According to ML-DFT-r2SCAN, Ca4Pd3Au (space group P4/mmm) has an atomization energy per atom of 3.71 eV per atom.
At the ML-DFT-r2SCAN level, Fe3Ni17Ge4 (space group #189) shows an atomization energy per atom of 4.66 eV per atom.
At the ML-r2SCAN+rVV10 level, Al5Ga2B3O15 (space group #14) shows an atomization energy per atom of 6.35 eV per atom.
According to ML-DFT-r2SCAN, TiNiRuIr (space group #47) has an atomization energy per atom of 6.21 eV per atom.